Approximate values from a learned model for possibly hypothetical materials

[ML-r2SCAN+U] CuCrAs₂O₇ (P1̄) (remark: without LO-TO splitting): maximum zone-center phonon frequency (no LO-TO splitting) = 910 cm-1
[ML-r2SCAN] ScCrN₂(0001) surface (R3̄m), from the bulk band edges: ionization potential (IP) = 3.7 eV
[ML-r2SCAN+rVV10 with HSE06 band edges] film of cubic TaIr₃(100) on cubic Mg₃P₂(110) (remark: this method failed a lab check): barrier height Φ_Bn = 0.4 eV
[ML-r2SCAN with HSE06's shift] amorphous Co52Zn24Ca13Al11 oxide (remark: a learned potential made the glass; this method failed a lab check): predicted Tauc-plot optical bandgap = 3.7 eV
[ML-r2SCAN] Sc dissolved in Al at 550 K: intergranular segregation free energy = -0.4 eV
[ML-r2SCAN+rVV10 with HSE06 band edges] Mo(110) on CaSnO3(001) (orthorhombic perovskite structure): barrier height Φ_Bn = 0.2 eV
[ML-HSE06+SOC] Hg₀.₃₁₂₅Mg₀.₆₈₇₅Se/GaAs interface, coherently strained to (001)-oriented GaAs (remark: this method failed a lab check): electron barrier from Hg₀.₃₁₂₅Mg₀.₆₈₇₅Se into GaAs = 0.3 eV
[ML-r2SCAN] amorphous SiO₂/HfO₂ with a mixed-oxide dipole layer (50% P, 50% Sr) (remark: a learned potential made the glass; this method failed a lab check; the HfO2 is largely crystalline): change in threshold voltage = -0.69 V
[ML-r2SCAN] RuTl3 (P63/mmc), (10-11) surface: γ_surf = 0.4 J m-2
[ML-r2SCAN+rVV10] Zn(0001)–KCl(110) (rock salt type) interface (remark: this method failed a lab check): work of separation W_sep = 0.3 J m-2
[an ML model of the study of a defect (r2SCAN, against HSE06's band edges)] Y₂W₃O₁₂ (P2₁3), interstitial zinc (Znᵢ) (remark: further charges may be stable): E_form (mid-gap Fermi level, growth conditions favoring the defect) = 0.4 eV
[ML-r2SCAN] Sc₃C₂(101̄4) surface (R3̄c): γ_surf = 1.5 J m-2
[ML-r2SCAN] Cs5Au5HgBi4 (P2/m): effective hole mass = 0.9 m_e
[ML-r2SCAN] La₇Pd₅In₆Ge₃ (P4/mmm): G = 34 GPa
[ML-r2SCAN with HSE06 band edges] Ni2In on 6H-SiC(0001) (remark: this method failed a lab check): barrier height Φ_Bn = 1.1 eV
[ML-r2SCAN] Pd5B2 on AlGaAs2(110): interface energy = 0.5 J m-2
[ML-PBEsol+SOC] Sc₃Rh₄ (R3̄): electrical resistivity at 300 K = 44 μΩ cm
[ML-r2SCAN+rVV10] CuPd(110)–Ni₂B(101) (CuAl2 type) interface (remark: this method failed a lab check): work of separation W_sep = 3.9 J m-2
[ML-r2SCAN with HSE06 band edges] IrSbTe (P2₁3), iridium vacancy (V_Ir) (remark: further charges may be stable): transition level ε(−/0) measured from the VBM = 0.7 eV
[ML-r2SCAN+rVV10] rhombohedral TeO₃(0001)/orthorhombic PdSe₂(001) stack (remark: this method failed a lab check): work of separation W_sep = 1.3 J m-2
[ML-r2SCAN+rVV10] CsHgBr₂ (I4̄2m): effective hole mass = 0.6 m_e
[ML-r2SCAN] non-crystalline As₀.₃₃Te₀.₂₂Se₀.₁₄S₀.₃₁ (remark: a learned potential made the glass): low-frequency dielectric constant = 14
[ML-r2SCAN] NaTi₁₂B₆O₆N₆ (P6̄2m): plasma frequency ω_p = 2.5 eV
[ML-r2SCAN] Zr3Nb3Bi5N2O19 (P-1): static relative permittivity = 50
[ML-r2SCAN] MnAlV₂Co₂Pt₂ (Pmmm): plasma frequency ω_p = 3.1 eV
[ML-r2SCAN] La₃PtO₇ (Cmcm): E_form = -2.8 eV/atom
[ML-HSE06] Ca2LaSbO6 (P21/c), (010) surface, from the bulk band edges: ionization potential (IP) = 6.8 eV
[ML-r2SCAN] BaPd₄CuIn₂ (R3̄m): predicted E_g = 0.0 eV
[ML-r2SCAN] Rh2Si on BP(110): interface energy = 1.5 J m-2
[ML-HSEsol] LaScSe2S (C2/m): optical dielectric constant = 7.4
[ML-r2SCAN] Nd₄Ti₃SiO₁₄(101̄4) surface (R3̄m): γ_surf = 1.2 J m-2
[ML-r2SCAN+rVV10 with HSE06 band edges] Na₂ZnGeS₄ (Pc), sodium vacancy (V_Na), growth conditions most conducive to defect formation (remark: further charges may be stable): formation energy for E_F in the middle of the band gap = 0.3 eV